These calculated values have been blurred a little, so none is exact

When vacancy-mediated N_O (V_O partner) [-1] in GeO2 (α-quartz) is calculated with approximate r2SCAN (remark: At the highest saddle the closed shell isn't the lowest electronic state), the rate-limiting migration barrier (in all three dimensions) is 3.14 eV.